AgB3P2S2 [#115] was studied in ML-HSE06 hybrid DFT, where its ion-clamped dielectric constant equals 7.4.
Within ML-r2SCAN meta-GGA, GaGeSe [#10] is found to have an ion-clamped dielectric constant of 9.